Calculated results with some random noise added

wurtzite GaN (P63mc), C_N substitution beside Al on the Ga site / approximate HSE06 / E(+3/0) − E_VBM -0.2 eV
silicon, nearest-neighbor pair of a Se_Si substitution and Ge in place of one Si atom / approximate HSE06 / position of the +2/+1 level above the VBM 0.82 eV
monoclinic HfO2, Si occupying one Hf site next to O at an interstitial site / approximate HSE06 / 0/-2 thermodynamic level (from VBM) 2.82 eV
monoclinic Ga2O3, F_O-Li_Ga pair / approximate HSE06 / ε(0/-1) referenced to the valence band edge 1.63 eV
cubic Y2O3, Ge_Y-V_O complex / approximate HSE06 / thermodynamic charge transition level (-1/-2) from the valence band 4.47 eV
α-Al2O3, Hf on Al's site next to interstitial O / approximate HSE06 (remark: the host may rearrange around Hf_Al–O_i(-2)) / ε(-1/-2) above the valence band maximum 8.17 eV
4H-SiC (P63mc), C_i-F_i complex / approximate HSE06 (remark: the host may rearrange around C_i–F_i(+1); the host may rearrange around C_i–F_i(0)) / energy of the +1/0 transition above the valence band top 1.41 eV
HfZrO4 (Pc), Al_Zr-C_O complex, an ordered alloy / approximate HSE06 (remark: the host may rearrange around Al_Zr–C_O(+5); Al_Zr–C_O(+5) may not be converged) / transition level for +5/+3 relative to the VBM 2.44 eV
β-Si3N4 (P63/m), hafnium replacing a silicon atom paired with phosphorus substituting for silicon / approximate HSE06 / transition level for +1/-1 relative to the VBM 3.53 eV
cubic GaP, Te atom occupying a P site next to a V_Ga vacancy / approximate HSE06 / energy of the +1/0 transition above the valence band top 0.35 eV
alpha-quartz SiO2, nearest-neighbor pair of a vacancy on the O site and B at a Si site / approximate HSE06 / ε(0/-1) − E_V 5.05 eV